Estimates, from a fitted model

Columns: ML-estimated band gap energy [electron volts]; ML-estimated hardness H [GPa]; ML-estimated Young modulus [GPa]
Mg0.5Ca0.5SiN2 4.95, 13.9, 231
nickel dioxide 0.96, 10.9, 136
BeRb4Se6Si2 3.01, 1.44, 24.6
KTcTe4 (potassium technetium telluride) 0.57, 1.04, 22.4
LaBi15O24 (lanthanum bismuth oxide) 3.02, 3.46, 79
TlEuZrSe4 0.91, 1.64, 43.7
La0.995Ho0.005I3 (lanthanum holmium iodide) 3.27, 0.79, 31.0
Ag6B2Ho6O19Si2 3.37, 6.7, 117
Cd0.34Zn0.66O (cadmium zinc oxide) 2.69, 4.19, 93
Ga2Ge6K3S21Sb3 2.52, 1.78, 34.5
CsSn0.4Pb0.6I3 (cesium tin lead iodide) [#62] 1.38, 0.485, 18.3
Ce0.94La0.06Cd3P3 (cerium lanthanum cadmium phosphide) 0.71, 3.40, 82
TmGaO3 (thulium gallium oxide) 4.89, 12.0, 226
Cs4CdI6 (cesium cadmium iodide) 4.22, 0.428, 13.3
Sc2Ti2O7 3.55, 11.0, 258
K3BrO 2.86, 0.90, 32.9